{"compound": "Cu2HgSiSe2S2", "space_group": "Fmm2", "system": "Fe on Hg's site, in the growth that favours it most", "method": "ML-r²SCAN with HSE06 band edges", "remark": "further charges may be stable", "formation energy (EF = Eg/2) [eV]": 0.28}
{"compound": "monoclinic SiS2", "space_group": "P21/c, monoclinic", "system": "silicon antisite on the sulfur site (SiS), in the growth that favours it most", "method": "ML-r²SCAN+rVV10 with HSE06 band edges", "remark": "further charges may be stable", "formation energy (EF = Eg/2) [eV]": 2.39}
{"compound": "tetragonal Ga2Sr3O6", "space_group": "I4/mmm, tetragonal", "system": "fluorine interstitial defect (F_i)", "method": "an ML model of the study of a defect (r²SCAN, against HSE06's band edges, with one trapped carrier's self-interaction removed)", "remark": "further charges may be stable", "ΔEf of the defect at midgap under optimal growth conditions for its formation [eV]": 0.83}
{"compound": "Mg3CdTe4", "space_group": "P-4m2", "system": "Li on Mg's site, in the growth that favours it most", "method": "ML-r²SCAN+rVV10 with HSE06 band edges", "remark": "further charges may be stable", "formation energy (EF = Eg/2) [eV]": 0.18}
{"compound": "triclinic RuP4", "space_group": "P-1, triclinic", "system": "vacant ruthenium site (VRu), in the growth that favours it most", "method": "ML-r²SCAN with HSE06 band edges", "remark": "further charges may be stable", "formation energy (EF = Eg/2) [eV]": 2.45}
{"compound": "monoclinic In2Li2SiS6", "space_group": "Cc, monoclinic", "system": "vacant silicon site (VSi), in the growth that favours it most", "method": "ML-r²SCAN with HSE06 band edges", "remark": "further charges may be stable", "formation energy (EF = Eg/2) [eV]": 1.91}
{"compound": "monoclinic BS2", "space_group": "P21/c, monoclinic", "system": "germanium-on-sulfur substitution (GeS), in the growth that favours it most", "method": "ML-r²SCAN+rVV10 with HSE06 band edges", "remark": "further charges may be stable", "formation energy (EF = Eg/2) [eV]": 1.81}
{"compound": "triclinic YCeO2Br2", "space_group": "P-1, triclinic", "system": "yttrium self-interstitial (Y_i), in the growth that favours it most", "method": "ML-r²SCAN with HSE06 band edges", "remark": "further charges may be stable", "formation energy (EF = Eg/2) [eV]": 3.63}
{"compound": "tetragonal Zn5TeS4", "space_group": "I-4m2, tetragonal", "system": "tellurium antisite on the zinc site (TeZn), in the growth that favours it most", "method": "ML-r²SCAN with HSE06 band edges", "remark": "further charges may be stable", "formation energy (EF = Eg/2) [eV]": 2.61}
{"compound": "cubic Al5Bi3O12", "space_group": "Ia-3d, cubic", "system": "bismuth self-interstitial (Bi_i), in the growth that favours it most", "method": "ML-r²SCAN with HSE06 band edges", "remark": "further charges may be stable", "formation energy (EF = Eg/2) [eV]": 7.16}
{"compound": "BiAlO3", "space_group": "R3c", "system": "H on O's site, in the growth that favours it most", "method": "ML-r²SCAN with HSE06 band edges", "remark": "further charges may be stable", "formation energy (EF = Eg/2) [eV]": 1.36}
{"compound": "M-TaTbO4", "system": "tungsten-on-tantalum substitution (WTa), in the growth that favours it most", "method": "ML-r²SCAN with HSE06 band edges", "remark": "further charges may be stable", "formation energy (EF = Eg/2) [eV]": -0.44}
{"compound": "cation-ordered orthorhombic TiZnN2", "system": "bismuth-on-titanium substitution (BiTi)", "method": "an ML model of the study of a defect (r²SCAN, against HSE06's band edges)", "remark": "further charges may be stable", "ΔEf of the defect at midgap under optimal growth conditions for its formation [eV]": 3.07}
{"compound": "triclinic C20H20N6O8Zn", "space_group": "P-1, triclinic", "system": "oxygen self-interstitial (O_i), in the growth that favours it most", "method": "ML-r²SCAN with HSE06 band edges", "remark": "further charges may be stable", "formation energy (EF = Eg/2) [eV]": 1.82}
{"compound": "monoclinic Be2HgTe3", "space_group": "Cc, monoclinic", "system": "hydrogen interstitial defect (H_i)", "method": "an ML model of the study of a defect (r²SCAN+rVV10, against HSE06's band edges)", "remark": "further charges may be stable", "ΔEf of the defect at midgap under optimal growth conditions for its formation [eV]": 1.71}
{"compound": "monoclinic MgSiAsP", "space_group": "Cc, monoclinic", "system": "aluminum-on-silicon substitution (AlSi), in the growth that favours it most", "method": "ML-r²SCAN with HSE06 band edges", "remark": "further charges may be stable", "formation energy (EF = Eg/2) [eV]": 0.61}
{"compound": "WSe2", "space_group": "P63/mmc", "system": "Sn on Se's site", "method": "an ML model of the study of a defect (r²SCAN+rVV10, against HSE06's band edges)", "remark": "further charges may be stable", "ΔEf of the defect at midgap under optimal growth conditions for its formation [eV]": 2.29}
{"compound": "La2Al2GeS8", "space_group": "Cmc21", "system": "Sb on Ge's site, in the growth that favours it most", "method": "ML-r²SCAN+rVV10 with HSE06 band edges", "remark": "further charges may be stable", "formation energy (EF = Eg/2) [eV]": 0.88}
{"compound": "orthorhombic Zn2MgS3", "space_group": "Imm2, orthorhombic", "system": "cerium-on-zinc substitution (CeZn), in the growth that favours it most", "method": "ML-r²SCAN with HSE06 band edges", "remark": "further charges may be stable", "formation energy (EF = Eg/2) [eV]": 1.49}
{"compound": "HfO2", "space_group": "P21/c", "system": "interstitial H", "method": "an ML model of the study of a defect (r²SCAN, against HSE06's band edges)", "remark": "further charges may be stable", "ΔEf of the defect at midgap under optimal growth conditions for its formation [eV]": 1.08}
{"compound": "KDyS2", "space_group": "R-3m", "system": "K vacancy, in the growth that favours it most", "method": "ML-r²SCAN+rVV10 with HSE06 band edges", "remark": "further charges may be stable", "formation energy (EF = Eg/2) [eV]": 0.13}
{"compound": "trigonal AlZnAgF6", "space_group": "P-31c, trigonal", "system": "manganese interstitial defect (Mn_i), in the growth that favours it most", "method": "ML-r²SCAN with HSE06 band edges", "remark": "further charges may be stable", "formation energy (EF = Eg/2) [eV]": 3.20}
{"compound": "tetragonal InZn2CuSe4", "space_group": "I-42m, tetragonal", "system": "nitrogen-on-selenium substitution (NSe), in the growth that favours it most", "method": "ML-r²SCAN with HSE06 band edges", "remark": "further charges may be stable", "formation energy (EF = Eg/2) [eV]": 2.63}
{"compound": "cubic Al3InP4", "space_group": "P-43m, cubic", "system": "cobalt interstitial defect (Co_i), in the growth that favours it most", "method": "ML-r²SCAN with HSE06 band edges", "remark": "further charges may be stable", "formation energy (EF = Eg/2) [eV]": 2.26}
{"compound": "triclinic C20H14N4O4", "space_group": "P-1, triclinic", "system": "vacant carbon site (VC), in the growth that favours it most", "method": "ML-r²SCAN with HSE06 band edges", "remark": "further charges may be stable", "formation energy (EF = Eg/2) [eV]": 0.44}
{"compound": "rhombohedral BaSiF6", "space_group": "R-3, rhombohedral", "system": "silicon self-interstitial (Si_i), in the growth that favours it most", "method": "ML-r²SCAN with HSE06 band edges", "remark": "further charges may be stable", "formation energy (EF = Eg/2) [eV]": 3.45}
{"compound": "orthorhombic ZnBa2Sb2", "space_group": "Ibam, orthorhombic", "system": "lithium-on-zinc substitution (LiZn), in the growth that favours it most", "method": "ML-r²SCAN+rVV10 with HSE06 band edges", "remark": "further charges may be stable", "formation energy (EF = Eg/2) [eV]": -0.10}
{"compound": "orthorhombic ZnGeN2", "space_group": "Pna21, orthorhombic", "system": "aluminum interstitial defect (Al_i), in the growth that favours it most", "method": "ML-r²SCAN with HSE06 band edges", "remark": "further charges may be stable", "formation energy (EF = Eg/2) [eV]": 5.10}
{"compound": "cubic ScNaFr2I6", "space_group": "Fm-3m, cubic", "system": "vacant scandium site (VSc), in the growth that favours it most", "method": "ML-r²SCAN+rVV10 with HSE06 band edges", "remark": "further charges may be stable", "formation energy (EF = Eg/2) [eV]": 1.53}
{"compound": "triclinic Zn2V8Ba9O31", "space_group": "P-1, triclinic", "system": "vacant zinc site (Va_Zn), in the growth that favours it most", "method": "ML-r²SCAN with HSE06 band edges", "remark": "further charges may be stable", "formation energy (EF = Eg/2) [eV]": 1.50}
{"compound": "Rb2WO4", "space_group": "C2/m", "system": "Sb on W's site, in the growth that favours it most", "method": "ML-r²SCAN with HSE06 band edges", "remark": "further charges may be stable", "formation energy (EF = Eg/2) [eV]": 1.18}
{"compound": "Al4C2SeS", "space_group": "I-4", "system": "Sr on Al's site", "method": "an ML model of the study of a defect (r²SCAN, against HSE06's band edges)", "remark": "further charges may be stable", "ΔEf of the defect at midgap under optimal growth conditions for its formation [eV]": 4.78}